ML-r²SCAN, quasi-harmonic to first order predicts that CTe2 (I-42d) has a r²SCAN orientation-averaged coefficient of linear thermal expansion at 300 K of 12.2 ppm/°C.
ML-DFT (r2SCAN) gives amorphous Si0.81La0.17Ti0.02O1.322N0.395 (remark: a learned potential made the glass) a formation energy of -2.58 eV per atom.
ML-DFT (r2SCAN) gives Vac_Pb⁰ in LaRhPb (P-62m) (Pb-rich) an E_f of 2.00 eV.
ML-DFT (r2SCAN) predicts that Sr2Cu2SbP2 (Pmm2) has a formation enthalpy of -0.77 eV per atom.
ML-DFT (r2SCAN) predicts that a dilute Mg dopant in Ti (P63/mmc) has a solution energy relative to the elemental solute of 0.65 eV.
ML-r²SCAN+rVV10 predicts that amorphous Ge40Te40S20 (at.%) (remark: a learned potential made the glass) has a formation energy of -0.04 eV per atom.
ML-r²SCAN+rVV10 gives amorphous Y46As54 (remark: a learned potential made the glass) a formation energy of -1.30 eV per atom.
ML-r²SCAN+rVV10 gives the (210) facet of HgCd4Se5 (I-4) an ionization potential (IP) of 5.86 eV.
ML-DFT (r2SCAN) predicts that BaAgNi3 (I4mm) has a G of 26.9 GPa.
ML-DFT (r2SCAN) gives Bi2(CO3)3 (I213) an average electron effective mass of 2.01 m₀.
ML-r²SCAN+U gives Co3Al4(PO4)6 (P-1) (remark: without LO-TO splitting) a highest phonon wavenumber at q = 0 (without LO–TO splitting) of 1222 1/cm.
ML-r²SCAN+rVV10 gives amorphous Mo76Zn24 oxide (remark: a learned potential made the glass) a formation energy of -2.20 eV per atom.